Predictions of a model fitted to DFT for materials that may not exist:

Calculations on HfIr3 on AlGaN2(000-1) with ML-r2SCAN with HSE06 band edges (remark: this method failed a lab check) yield an electron barrier of 2.23 eV.
With ML-r2SCAN with HSE06 band edges, we obtain for diamond(111) covered by CaAl2 (remark: this method failed a lab check) an electron barrier of 4.14 eV.
With ML-r2SCAN with HSE06 band edges, we obtain for Zr3Cu4Si2 on BAs(001) (remark: this method failed a lab check) an electron barrier of 1.08 eV.
With ML-r2SCAN with HSE06 band edges, we obtain for BAs(001) covered by VPd2 (remark: this method failed a lab check) an electron barrier of 1.36 eV.
Calculations on ZrMo2 on AlGaSb2(001) with ML-r2SCAN with HSE06 band edges (remark: this method failed a lab check) yield an electron barrier of 0.43 eV.
With ML-r2SCAN with HSE06 band edges, we obtain for α-Ga2O3(11-20) covered by RhIn (remark: this method failed a lab check) an electron barrier of 0.84 eV.
With ML-r2SCAN with HSE06 band edges, we obtain for CdZnTe2(110) covered by ZrGa (remark: this method failed a lab check) an electron barrier of 0.45 eV.
With ML-r2SCAN with HSE06 band edges, we obtain for InGaP2(001) covered by Ti3Sb (remark: this method failed a lab check) an electron barrier of 0.75 eV.